Estimated by a model fitted to DFT

When a film of Ta2B (101) on VN (100) is calculated with ML-estimated r²SCAN+rVV10, the work of separation is 3.99 J/m².
When a film of Ta5B6 (010) on Co2B (101) is calculated with ML-estimated r²SCAN+rVV10, the work of separation is 5.43 J/m².
When a film of Nb5B6 (010) on SnS (100) is calculated with ML-estimated r²SCAN+rVV10 (remark: this method failed a lab check: work of separation), the work of separation is 2.61 J/m².
When a film of SiTe2 (0001) on Ni3Si (111) is calculated with ML-estimated r²SCAN+rVV10, the work of separation is 1.53 J/m².